Approximate values from a learned model for real and hypothetical materials (not first-principles results)

When CN4Ti2 (space group Pnma, No. 62) is calculated with ML-HSE06, the estimated band gap Eg is 1.93 eV.

We ran ML-r²SCAN+U on AcCs8O24Pu4Rh3 (space group P-1, No. 2) and found that its effective mass of electrons is 13.8 m0.

When a hexagonal Hf(10-11)/tetragonal Ba2TiSi2O8(100) Schottky contact is calculated with ML-r²SCAN+rVV10 with HSE06 band edges (remark: this method failed a lab check), the n-type barrier height is 0.91 eV.

We ran ML-r²SCAN+U on the (10-10) surface plane of MgMnNO5Zr2 (space group P31m, No. 157) (from the bulk band edges) and found that its IP is 4.45 eV.

When the (1 5 0) surface plane of GaSe5Sr2Y (space group Cmc21, No. 36) (from the bulk band edges) is calculated with ML-HSE06, the IP is 5.85 eV.

We ran an ML model of a learned potential on glassy Si–Ti–La–O (23.1 at.% Si, 7.5 at.% Ti, 3.4 at.% La and 66.1 at.% O) and found that its ρ_mass is 2.86 g/cm3.

When glassy Al–Zn–P–O (24.9 at.% Al, 10.4 at.% Zn, 4.8 at.% P and 59.8 at.% O) is calculated with ML-r2SCAN (remark: a learned potential made the glass), the DC dielectric constant is 8.5.

When Ac2Ge9Ni6 (space group Pmm2, No. 25) is calculated with ML-r2SCAN, the mean linear CTE at 300 K is 12.6 ppm/K.

We ran ML-RPBE on the (01-11) surface plane of CLaN2O2Y (space group P3m1, No. 156) and found that its H adsorption energy (RPBE) is 1.05 eV.

We ran ML-r²SCAN+rVV10 with HSE06 band edges on Al3Sc(111) on BeO(10−10) (wurtzite structure) and found that its n-type barrier height is 4.77 eV.

We ran ML-HSE06 + SOC on the interface of Cd0.1875Zn0.8125O with GaN, pseudomorphic on GaN(0001) (remark: this method failed a lab check) and found that its conduction band discontinuity ΔEc (positive if higher in GaN) is 0.80 eV.

We ran ML-r²SCAN+rVV10 on the (1 1 0) surface plane of CrNaSe2 (space group I-42d, No. 122) and found that its IP is 4.84 eV.

We ran ML-r²SCAN+rVV10 on Pbcn Mo2C(101) on P63mc AlN(10-10), fit 2 (remark: this method failed a lab check) and found that its interface separation energy is 2.82 J/m^2.

We ran ML-r²SCAN on a learned potential's paths on La migration by the vacancy mechanism in La3RhNi2Sn3 (space group P-62m) (path: the easiest) and found that its migration barrier is 1.63 eV.

We ran ML-r2SCAN on the (4 0 1) surface plane of PdPt2VZn2 (space group C2/m, No. 12) and found that its E_vac − EF is 4.71 eV.

When a film of Ti3Cu on a-SiO2 is calculated with ML-r2SCAN (remark: a learned potential made the glass), the work of separation with slabs frozen at the interface geometry is 2.71 J/m^2.

We ran ML-r²SCAN+rVV10 on glassy AlTe (atomic ratio Al:Te = 16:84) (remark: a learned potential made the glass) and found that its ΔEf is -0.07 eV/atom.

When CsHO7Si3 (space group Pnn2, No. 34) is calculated with ML-r²SCAN+U and HSE06, the high-frequency dielectric constant ε∞ is 2.28.

We ran an ML model of the study of a defect (r²SCAN, against HSE06's band edges) on interstitial Ta in CdAlAsSe (space group R3m) (remark: further charges may be stable) and found that its formation energy of the defect with the Fermi level at mid-gap, under growth conditions that favour it is 4.09 eV.

We ran ML-r²SCAN+rVV10 with HSE06 band edges on monolayer ZrS2 on Tl(10-10) (remark: this method failed a lab check) and found that its n-type barrier height is 0.28 eV.

We ran ML-r²SCAN+rVV10 on the (001) surface of CuMg2AlSe4 (space group I-42m) and found that its IP is 5.85 eV.

We ran ML-r2SCAN on Ni5Nb (space group Amm2) and found that its plasma frequency is 3.00 eV.

We ran ML-r2SCAN on Cs5Rb5Te6 (space group Pmna) and found that its estimated band gap Eg is 1.65 eV.

We ran ML-r2SCAN on Cd3F12KRb4 (space group Im-3m, No. 229) and found that its plasma frequency is 1.02 eV.